Na2Ni2Si2O7 [Ama2]
functional: ML-r2SCAN
hole effective mass along [001]: 9.2 m0

La3Ta2N6 [I4/mmm]
functional: ML-r2SCAN
maximum phonon frequency: 842 cm-1

Ni3(PO4)2 [P21/c]
functional: ML-r2SCAN shifted to the HSE06 gap
limiting efficiency of a 0.5-micrometre-thick solar cell based on the direct absorption spectrum: 0.1 %

Co₁₀Ge₃O₁₆ [R-3m, no. 166]
functional: ML-r2SCAN+U
maximum phonon frequency: 742 cm-1

Rb₄Ce₃UF₂₄ [P2/m, no. 10]
functional: ML-r2SCAN+U
VB1–VB2 splitting in the spin channel of the VBM: 0.017 eV

Mn2Zn3 [P4/m]
functional: ML-r2SCAN
min(E_non-FM) − E_FM: -48 meV per magnetic atom

VIrNbO₆ [P4₂nm, no. 102]
functional: ML-r2SCAN+U shifted to the HSE06 gap
birefringence in the long-wavelength limit: 0.123

CsFeSe₂ [C2/c, no. 15], at T = 300 K
functional: ML-r2SCAN+rVV10
median mean free path (MFP) of heat-conducting phonons: 8.3 nm